Machine-learning estimates, not calculations

{"compound": "β-gallium oxide", "space_group": "C2/m, #12", "system": "pair made of interstitial gallium and lanthanum substituting for gallium", "method": "estimated hybrid DFT (HSE06)", "pair binding energy for neutral defects (energy released on pairing) [eV]": 0.27}